Q: What does ML-r2SCAN+rVV10 give for Mn5Si3-type Y5Si3 (0001) with an orthorhombic PbBr2 (100) overlayer (remark: this method failed a lab check)?
A: The ideal work of separation (W_sep) is 1.97 J/m^2.

Task: estimate the ML-HSE06 result for a-Ga0.06Si0.15Te0.73Se0.06 (remark: a learned potential made the glass).
Answer: predicted bandgap without tail states 1.45 eV

Q: What does ML-r2SCAN give for IrPdSi (space group F-43m)?
A: The K_0 is 232 GPa.

Q: What does ML-r2SCAN with HSE06 band edges give for the Lu_Hf defect in hafnia (space group P2_1/c) (remark: further charges may be stable)?
A: The (0/-1) defect level above the top of the valence band is 0.67 eV.

Q: What does ML-r2SCAN+rVV10 give for 1L WS2 on a Ta2Se electrode?
A: The rigid work of separation is 0.34 J/m^2.

Q: What does ML-r2SCAN give for the (0001) surface plane of Ba6Os2ON6 (space group R-3)?
A: The work function φ is 2.15 eV.

Task: estimate the ML-r2SCAN+rVV10 result for the (011) surface plane of C8H10N8O2 (space group P2_1/c).
Answer: specific surface energy 0.21 J/m^2

Q: What does ML-r2SCAN+rVV10 give for the (001) surface of Sr2TaO4 (space group I4/mmm)?
A: The specific surface energy is 0.83 J/m^2.